Formula  Method  Remark  Static dielectric constant
Nb22.97Bi6.74Ti0.92O69.37 glass  ML-r2SCAN  a learned potential made the glass  26.3
tellurium-hydrogen glass (49 at.% Te and 51 at.% H, ρ = 1.951 g/cm³)  ML-r2SCAN  a learned potential made the glass  17.9
amorphous Ta73Si14Al13 oxide  ML-r2SCAN  a learned potential made the glass  13.4
Al13.1Si12.4B12O62.5 glass  ML-r2SCAN  a learned potential made the glass  4.76
Si32.9Ta2.5O49.7N14.9 glass  ML-r2SCAN  a learned potential made the glass  5.43
Ta20.8Y17O31.1N31.1 glass  ML-r2SCAN  a learned potential made the glass  23.4
amorphous B44Al36Si20 oxide  ML-r2SCAN  a learned potential made the glass  4.84
Si27.2Zn5.4Bi3.1Ta2.7O42.5N19.1 glass  ML-r2SCAN  a learned potential made the glass  8.1